Surrogate-model predictions

With ML-HSE06+SOC, we obtain for the InGaAs (In content 43.75%)–GaAsP (P content 25%) heterointerface on GaAs(001) (remark: this method failed a lab check) a valence band step from GaAs0.75P0.25 to In0.4375Ga0.5625As of 0.24 eV.
Calculations on BiAl(BO3)2 (#5) with ML-r2SCAN meta-GGA yield a rigidity modulus of 19.7 GPa.
With an ML model of the study of adsorption in HSE06+D4 (starting from r2SCAN+rVV10's structures), we obtain for the (110) surface of FeAg (P4/mmm) an E_ads(S) from HSE06+D4 of -2.10 eV.
Calculations on the Be2N2O7/GaN interface with ML-r2SCAN with hybrid band edges (remark: a learned potential made the glass; this method failed a lab check) yield a conduction band step from GaN to Be2N2O7 of 2.72 eV.
Calculations on the Ag(111)/Sb2S3(100) interface with ML-r2SCAN+rVV10 (remark: this method failed a lab check) yield a separation work of 0.62 J/m².
With ML-r2SCAN meta-GGA, we obtain for a neutral O vacancy in Ac5Ga2O12 (C2/m) (O-rich) a formation energy of -0.47 eV.
Calculations on Cs2BaW2O8 (#15) with an ML model of a calculation of effective masses (r2SCAN on HSE06's structure, without spin-orbit coupling) yield an average hole effective mass of 13.1 m_0.
With ML-r2SCAN meta-GGA, we obtain for Sr5Ag2Ga2 (#64) a free-carrier plasma frequency of 2.09 eV.